Neural-network predictions for known or invented materials (not calculations):

Ca2CrAsO6 in P4mm by ML-r2SCAN+U -> CBM effective mass 0.69 m0
monoclinic C8H12N6O4 in No. 14 by ML-r2SCAN+rVV10 -> CBM effective mass 5.1 m0